ML-r2SCAN+rVV10 gives GaICl6 [P2_1] a mean electron mass of 6 electron masses.

ML-r2SCAN predicts that double perovskite Ba2CaTeO6 has a mean electron mass of 0.5 electron masses.

ML-r2SCAN gives NaMnO4 (sodium permanganate) [P2_1/c] a mean electron mass of 7 electron masses.

ML-r2SCAN+rVV10 gives Ba7Ag6Ge6Te19 [P-1] a mean electron mass of 0.7 electron masses.

ML-r2SCAN+rVV10 gives TlYLi2Br6 [R3] a mean electron mass of 2.5 electron masses.

ML-r2SCAN+rVV10 predicts that InGa3S4 [P2_1/m] has a mean electron mass of 0.5 electron masses.

ML-r2SCAN+rVV10 gives K5Bi4SbS10 [R-3m] a mean electron mass of 0.3 electron masses.

ML-HSE06 with spin-orbit coupling where it matters, over all directions gives Ag2SiTe2S [Cmc2_1] a mean electron mass of 0.20 electron masses.

ML-r2SCAN+rVV10 predicts that pyrochlore Mn2In2O7 has a mean electron mass of 0.7 electron masses.

ML-r2SCAN+rVV10 predicts that NaNiAl2Se4 [P-1] has a mean electron mass of 5 electron masses.

ML-r2SCAN+rVV10 predicts that PdSnS4 [C2/m] has a mean electron mass of 0.7 electron masses.

ML-r2SCAN+rVV10 predicts that Tl(HSeO3)(SeO3) [Fmm2] has a mean electron mass of 1.2 electron masses.

ML-r2SCAN predicts that Th2Zr3O11 [P2_1/c] has a mean electron mass of 5 electron masses.

ML-r2SCAN gives Na3La2InO6 [P-1] a mean electron mass of 0.5 electron masses.

ML-r2SCAN gives CdAsBr [Pmc2_1] a mean electron mass of 0.3 electron masses.

ML-r2SCAN gives Pb2Cu(OH)6 [P2_1/c] a mean electron mass of 15 electron masses.

ML-r2SCAN+rVV10 gives Sr3YAs3 [P2_13] a mean electron mass of 1.4 electron masses.

ML-r2SCAN+rVV10 gives CuGaTeS [P-6] a mean electron mass of 0.15 electron masses.

ML-r2SCAN predicts that AcGaZrO5 [C2/c] has a mean electron mass of 0.5 electron masses.

ML-r2SCAN predicts that Na2NiHfO4 [P2/m] has a mean electron mass of 2.1 electron masses.

ML-r2SCAN+rVV10 gives CsLiCeTe3 [P2_1/m] a mean electron mass of 39 electron masses.

ML-r2SCAN gives rhombohedral Ba2BiTaO6 a mean electron mass of 0.6 electron masses.

ML-r2SCAN+rVV10 predicts that RbBCl4 [Pnma] has a mean electron mass of 0.6 electron masses.

ML-r2SCAN gives Zn7HfPO4N5 [Cc] a mean electron mass of 0.3 electron masses.

ML-r2SCAN gives Sc2ZrS5 [Cmcm] a mean electron mass of 1.1 electron masses.

ML-r2SCAN+rVV10 predicts that Hg3Zn5Se8 [P-4] has a mean electron mass of 0.08 electron masses.

ML-r2SCAN gives CoO(OH) (cobalt oxyhydroxide) [P2_1/m] a mean electron mass of 2.0 electron masses.

ML-r2SCAN+U predicts that VMo(AsO4)3 [R3c] has a mean electron mass of 6 electron masses.

ML-r2SCAN predicts that AgPaMo2O8 [I-4m2] has a mean electron mass of 3 electron masses.

ML-r2SCAN+rVV10 gives Fr2ScBr5 [P4/mmm] a mean electron mass of 3 electron masses.

ML-r2SCAN+rVV10 predicts that C6H6AgBF4N4 [Pc] has a mean electron mass of 4 electron masses.

ML-r2SCAN+U gives NiSiO3 (nickel metasilicate) [Pmma] a mean electron mass of 8 electron masses.